Surrogate-model predictions

We ran ML-r2SCAN on Sr5Y2InGe5Ru3 (P4/mmm) and found that its shear modulus of elasticity is 32 GPa.
We ran ML-r2SCAN on the Tc3Si/amorphous HfO2 interface (remark: a learned potential made the glass; this method failed a lab check) and found that its effective metal work function is 4.1 eV.
We ran ML-r2SCAN on WIr3Fe3SO (#12) and found that its predicted band-gap energy is 0.0 eV.
When Cu on B's site in BaBi2B4O10 (P21/c) (in the growth that favours it most) is calculated with ML-r²SCAN with HSE06 band edges (remark: further charges may be stable), the midgap formation energy is 1.0 eV.
We ran ML-r2SCAN on Ba2PoF2 (#139) and found that its hole effective mass mh* is 0.7 m_e.
When Sn2PO4 (P-31m) is calculated with ML-HSE06, the average electron effective mass is 0.5 m_e.
We ran ML-r2SCAN on a neutral S vacancy defect in Zn13Hf3SN6 (#227) (S-rich) and found that its formation energy E_f is 2.2 eV.
We ran ML-r²SCAN on a learned potential's paths on Ce vacancy migration in Ce5Si3 (#193) (path: the easiest) and found that its migration barrier is 0.8 eV.
When Ti with Sb in solid solution (850 K) is calculated with ML-r2SCAN, the free energy of solute segregation to grain boundaries is -0.3 eV.
We ran ML-r2SCAN on the (010) surface plane of CdB2O4 (#60) (from the bulk band edges) and found that its ionization potential is 7.4 eV.
We ran ML-r²SCAN+rVV10 on a-Ga11Ge12Si59S18 (at.%) (remark: a learned potential made the glass) and found that its density (d) is 3.5 g/cm3.
We ran ML-r2SCAN on the Ga_Zn–Zn_Ga double antisite in Ga8Zn4Pu (#139) (charge: 0) and found that its formation energy of a close antisite pair is 0.1 eV.
When LiSr2NpN4 (P63) is calculated with ML-r2SCAN, the average electron effective mass is 12 m_e.
We ran ML-PBEsol + SOC on CaIrIn5 (C2/m) and found that its electron-phonon resistivity at 300 K is 23 uOhm cm.
We ran ML-PBEsol on EuYGa3 (I4mm) and found that its electron-phonon resistivity at 300 K is 48 uOhm cm.
We ran ML-HSE06 with spin-orbit coupling where it matters, averaged at 300 K, over all directions on SbAsS3 (Pnma) and found that its avg. mh* at the HSE06 level is 1.1 m_e.
We ran ML-r2SCAN on the (10-11) surface of In5P3Te3 (P31m) and found that its surface energy σ is 0.5 J m-2.
When InAs0.5P0.5/In0.5Al0.0625Ga0.4375As on InP(001) is calculated with ML-HSE06 + SOC (remark: this method failed a lab check), the Ev(InAs0.5P0.5) - Ev(In0.5Al0.0625Ga0.4375As) is -0.1 eV.
When ZrAg2S3 (#64) is calculated with ML-GW (G₀W₀@r²SCAN), the predicted band-gap energy is 1.6 eV.
When SnHf2O5 (#160) is calculated with ML-DD-r²SCANH, the predicted band-gap energy is 4.0 eV.
We ran ML-r²SCAN+rVV10 with HSE06 band edges on C on As's site in InGaAs2 (I-42d) (remark: further charges may be stable) and found that its (0/−) CTL above the VBM is 0.0 eV.
We ran ML-r2SCAN on MgSb (#61) and found that its hole effective mass mh* is 0.5 m_e.
We ran ML-r2SCAN on CdGa2SiAg2Te2Se4 (#2) and found that its hole effective mass mh* is 0.8 m_e.
When WSrO4 (#88) (at 300 K) is calculated with ML-r2SCAN, the lattice thermal conductivity κl in the absence of isotopic disorder is 3 W m-1 K-1.